# Neural-network predictions for materials that may not exist (not simulated directly)

CaCuPu2O6 in Cmmm, #65 was studied in ML-r²SCAN, quasi-harmonic to first order, where its mean linear thermal expansion at 300 K by r2SCAN equals 9.1 10⁻⁶/K.

BaTi2O4 in Cm, #8 was studied in ML-r²SCAN+U, where its predicted band gap equals 0.63 eV.

melt-quenched amorphous As-S (31 at.% S, balance As) was studied in ML-r²SCAN+rVV10 (remark: a learned potential made the glass), where its Young's modulus equals 20.2 GPa.

N on S's site in RuPS in P21/c was studied in ML-DFT-HSE06 (remark: further charges may be stable), where its transition level above valence band (0/-1) equals 0.48 eV.

Within ML-DFT-HSE06, CdIn2SnP4 in I-42m is found to have a predicted band gap of 1.31 eV.

Within an ML model of a dielectric-dependent hybrid with spin–orbit coupling, the K0.5Ag0.5NbO3/SrSnO3 heterojunction on BaSnO3(001) (remark: this method failed a lab check) is found to have an electron barrier from the first layer into the second of 0.47 eV.

a VSi2 contact to GaAs(110) was studied in ML-DFT-r2SCAN, where its interface energy equals 1.65 J/m².

Within ML-DFT-r2SCAN, a Fe3Pt contact to BeTe(110) is found to have an interface energy of 1.98 J/m².

Within ML-DFT-r2SCAN, Pd5AuRh3 in P6_3/mcm, #193 is found to have a shear modulus of 59 GPa.

Within ML-r²SCAN+rVV10 with HSE06 band edges, a trigonal Co2AlSi2(0001)/tetragonal BaSrTi2O6(110) [perovskite (100)] Schottky contact (remark: this method failed a lab check) is found to have an electron barrier of 0.20 eV.

Hf(0001) bonded to Li2O(110) (antifluorite type) was studied in ML-r²SCAN+rVV10 with HSE06 band edges, where its electron barrier equals 2.42 eV.

Al4Cu4Bi6Pb6O31 in P2_12_12_1, #19 was studied in ML-DFT-r2SCAN, where its electronic permittivity by r2SCAN equals 5.97.

Within ML-DFT-r2SCAN, a-Co-B-Ti-Sc (32 at.% B, 21 at.% Ti and 11 at.% Sc, balance Co) (remark: a learned potential made the glass; the modulus is about 15% above a fully relaxed glass's) is found to have a Young's modulus of 174 GPa.

Bi3TaO7 in P21 was studied in ML-DFT-HSE06, where its formation energy equals -1.74 eV per atom.

AsGe7 in Pm was studied in ML-DFT-HSE06, where its predicted band gap equals 0.33 eV.

Within ML-DFT-HSE06, SrSc12O19 in P6_3/mmc, #194 is found to have an electronic permittivity of 3.92.

Within ML-DFT-r2SCAN, the (10-10) KRbGa7 surface in P6_3mc, #186 is found to have a work function of 2.65 eV.

the (001) Mg4HfPd15 surface in P4/mmm, #123 was studied in ML-RPBE, where its adsorption energy of O by RPBE equals 1.13 eV.

Within ML-DFT-r2SCAN, the (150) TiGeH surface in Cmcm, #63 is found to have a surface energy of 1.12 J/m².

Within ML-DFT-HSE06, Ra3SrTiO6 in R-3c, #167 is found to have a predicted band gap of 4.19 eV.

The (11-23) surface of Y4C2BiSb in P-6m2 was studied in ML-DFT-r2SCAN, where its work function equals 3.35 eV.

Al(001) bonded to Ta-terminated Ta2N(0001) (ε-Fe2N type) was studied in ML-r²SCAN+rVV10 (remark: this method failed a lab check), where its work of separation equals 4.43 J/m².

Within ML-DFT-HSE06, Mg3Be21Hg8Te28Se4 in I-4c2, #120 is found to have a predicted band gap of 2.14 eV.

Zr3C2As in P6_3/mmc, #194 was studied in ML-DFT-r2SCAN, where its shear modulus equals 114 GPa.